Approximate values from a learned model for known or invented materials (not simulated directly).

Compound	Method	Remark	Estimated Tauc bandgap E_g [eV]
amorphous Si58Ca26Zr16 oxide	ML-r2SCAN with HSE06's shift	a learned potential made the glass; this method failed a lab check	5.88